Properties predicted by machine learning for materials that may not exist (not first-principles results).

When an isolated Mg solute atom in cubic W in Pm3̄n is calculated with ML-r2SCAN, the heat of solution from its element is 1.41 eV. We ran ML-r2SCAN on an isolated Ga solute atom in cubic Ca in Im3̄m and found that its heat of solution from its element is -0.30 eV. We ran ML-r²SCAN+rVV10 on an isolated Mg solute atom in rhombohedral As in R3̄m and found that its heat of solution from its element is -0.22 eV. When an isolated Fe solute atom in fcc Pt is calculated with ML-r2SCAN, the heat of solution from its element is -1.36 eV.